Estimated by a model fitted to DFT

Sb2Se3(100) covered by GeSe(100); ML-estimated r²SCAN+rVV10; interfacial work of separation 0.3 J m-2
P63/mmc Ti(0001) on Pnnm CuSe2(010); ML-estimated r²SCAN+rVV10; interfacial work of separation 4.2 J m-2
Ti2N(110) covered by HfTe2(0001); ML-estimated r²SCAN+rVV10; interfacial work of separation 1.9 J m-2
La2O2S(0001) covered by PbS(100); ML-estimated r²SCAN+rVV10; interfacial work of separation 0.5 J m-2
Pnma YScO3(110) on Pbcm TlF(100); ML-estimated r²SCAN+rVV10; interfacial work of separation 0.7 J m-2
AlInAs2(112) [zincblende (110)] covered by Pd3Sn(110); ML-estimated r²SCAN+rVV10 (remark: this method failed a lab check: work of separation); interfacial work of separation 2.3 J m-2
Fd-3m LiGa(100) on P63/mmc Mg(10-10); ML-estimated r²SCAN+rVV10; interfacial work of separation 1.4 J m-2
RbGeI3(110) covered by V2AlC(0001); ML-estimated r²SCAN+rVV10 (remark: this method failed a lab check: work of separation); interfacial work of separation 1.9 J m-2